C₁₂H₂₁NO₂ in Cc / ML-r2SCAN+rVV10 / heat of formation -0.23 eV atom⁻¹